{"formula": "(110)-oriented Ir3Ti surface", "sg": "Fm-3m", "xc": "an ML model of the study of adsorption in HSE06+D4 (starting from r2SCAN's structures)", "oxygen adsorption energy E_ads at the HSE06-D4 level [eV]": -0.8}
{"formula": "TiSe on H-terminated diamond(110)", "xc": "ML-r2SCAN with HSE06 band edges", "remark": "this method failed a lab check", "electron injection barrier [eV]": 4.9}
{"formula": "C2/m TaSb2(001) on I-42d CuAlS2(101)", "xc": "ML-r2SCAN+rVV10", "remark": "this method failed a lab check", "work of separation W_sep [J/m²]": 1.6}
{"formula": "ZrO2/NiPt interface", "xc": "ML-r²SCAN", "remark": "a learned potential made the glass", "unrelaxed work of adhesion [J/m²]": 1.8}